Machine-learning estimates, not calculations

According to ML-estimated HSE06, the Ag_Ga–V_Ga complex in the -5 charge state in Ga2O3 (β-phase) has a migration barrier of 1.93 eV.